Estimates for ideal, clean interfaces

Formula & Theory & Remark & Result \\
\hline
Rb$_{2}$HgO$_{2}$(001) on top of TiO$_{2}$(100) (P4$_{2}$/mnm) & surrogate r2SCAN+rVV10 & - & work of separation (WoS) 0.31 J/m2 \\
PrH$_{2}$(111) on top of LaRh(010) & surrogate r2SCAN+rVV10 & - & work of separation (WoS) 1.07 J/m2 \\
LaRu$_{2}$(100) on top of SrTiO$_{3}$(100) & surrogate r2SCAN+rVV10 & this method failed a lab check: work of separation & work of separation (WoS) 2.47 J/m2 \\
Pm(0001) on top of CaZnF$_{4}$(101) & surrogate r2SCAN+rVV10 & this method failed a lab check: work of separation & work of separation (WoS) 1.87 J/m2 \\
V$_{3}$Sb(110) on top of Fe$_{3}$Al(100) & surrogate r2SCAN+rVV10 & - & work of separation (WoS) 5.35 J/m2 \\
YGe(001) on top of Ac(100) & surrogate r2SCAN+rVV10 & - & work of separation (WoS) 1.59 J/m2 \\
P63/mmc PdTe(10-10) on Cmcm NbB(010) & surrogate r2SCAN+rVV10 & - & work of separation (WoS) 3.22 J/m2 \\
PbClF(001) on top of CaTe(100) & surrogate r2SCAN+rVV10 & - & work of separation (WoS) 0.26 J/m2 \\
Pt$_{2}$Si$_{3}$(0001) on top of Bi(0001) & surrogate r2SCAN+rVV10 & - & work of separation (WoS) 0.94 J/m2 \\
CrB(010) on top of InF$_{3}$(11-20) & surrogate r2SCAN+rVV10 & this method failed a lab check: work of separation & work of separation (WoS) 1.82 J/m2 \\
HoTe(100) on top of AlF$_{3}$(01-12) & surrogate r2SCAN+rVV10 & this method failed a lab check: work of separation & work of separation (WoS) 0.71 J/m2 \\
Ta(110) on OsO2(101) (rutile structure) & surrogate r2SCAN+rVV10 & this method has passed no lab check, and failed one on pairs that react & interfacial cleavage energy 4.96 J/m2 \\
Fe$_{2}$B(001) on top of LaTe(100) & surrogate r2SCAN+rVV10 & - & work of separation (WoS) 1.99 J/m2 \\
film of AgMg(110) on MnP-structured NiSi(111) & surrogate r2SCAN+rVV10 & this method has passed no lab check, and failed one on pairs that react & interfacial cleavage energy 2.33 J/m2 \\
CoGa$_{3}$(111) on top of Se(10-10) & surrogate r2SCAN+rVV10 & this method failed a lab check: work of separation & work of separation (WoS) 1.18 J/m2 \\
P42/n Zr3Ge(100) on P6/mmm ThNi2(10-10) & surrogate r2SCAN+rVV10 & - & work of separation (WoS) 4.59 J/m2 \\